Surrogate-model predictions

crystalline InGaZnO4, with Ga and Zn ordered in rows, Mg on the Zn site beside Ge replacing an In atom by estimated HSE06 → binding energy when E_F lies at the conduction band's bottom 0.01 eV
zinc-blende InP, chlorine replacing a phosphorus atom paired with an iron atom at an interstitial site by estimated HSE06 → neutral-state association energy 0.44 eV